Machine-learning estimates, not calculations

Task: estimate the ML-predicted hybrid DFT (HSE06) result for a Ga dopant on an O site neighboring a vanadium interstitial in corundum (alumina) (remark: shallow levels aren't counted).
Answer: triple acceptor level (-3/-2) above E_v 7.98 eV

Q: What does ML-HSE06 give for a vacancy of O next to interstitial Cu in monoclinic HfO2 [P21/c]?
A: The binding energy (attraction positive) for v_O(0) + Cu_i(-1) → v_O–Cu_i(-1) is 1.49 eV.